Values estimated by a neural network for real and hypothetical materials.

[ML-r²SCAN] zirconium iridium gallium silicide (Zr3IrGa3Si2) (P-62m, hexagonal): electronic DOS at the Fermi energy = 0.569 per eV per atom
[ML-r²SCAN] CuAuSbAl (R-3m, rhombohedral): electronic DOS at the Fermi energy = 0.292 per eV per atom
[ML-r²SCAN] tantalum chromium germanide (Ta6CrGe) (Pm-3, cubic): electronic DOS at the Fermi energy = 0.535 per eV per atom
[ML-r²SCAN] K2BaDy2Zn2Co3Si7 (P-4m2, tetragonal): electronic DOS at the Fermi energy = 0.425 per eV per atom
[ML-r²SCAN] Ni-Rh-Pt compound Ni2RhPt9 (P4/mmm, tetragonal): electronic DOS at the Fermi energy = 1.26 per eV per atom
[ML-r²SCAN] Zr-Mn-Fe-Ga compound ZrMnFeGa (F-43m, cubic): electronic DOS at the Fermi energy = 0.592 per eV per atom
[ML-r²SCAN] Sr4Al4Fe15Ge15 (P4/mmm): electronic DOS at the Fermi energy = 0.395 per eV per atom
[ML-r²SCAN] La-In-Pd-Pt compound La4In2Pd5Pt5 (P4/mnc, tetragonal): electronic DOS at the Fermi energy = 0.262 per eV per atom
[ML-r²SCAN] yttrium nickel zinc germanide (Y2NiZn3Ge4) (P-4m2, tetragonal): electronic DOS at the Fermi energy = 0.286 per eV per atom
[ML-r²SCAN] Sr-Pd-Cu-Zn compound SrPdCuZn (R3m, rhombohedral): electronic DOS at the Fermi energy = 0.392 per eV per atom
[ML-r²SCAN] Nb3Te3C (Fd-3m, cubic): electronic DOS at the Fermi energy = 0.398 per eV per atom
[ML-r²SCAN] La2Pd5Bi (I4mm): electronic DOS at the Fermi energy = 0.288 per eV per atom
[ML-r²SCAN] niobium nickel platinum carbide (Nb3NiPtC) (P2_13, cubic): electronic DOS at the Fermi energy = 0.709 per eV per atom
[ML-r²SCAN] titanium molybdenum boride (TiMo2B2) (P4/mbm, tetragonal): electronic DOS at the Fermi energy = 0.218 per eV per atom
[ML-r²SCAN] Zr6PtAl (Pm-3): electronic DOS at the Fermi energy = 1.15 per eV per atom
[ML-r²SCAN] CaGa8Pd4Pt (P-1): electronic DOS at the Fermi energy = 0.337 per eV per atom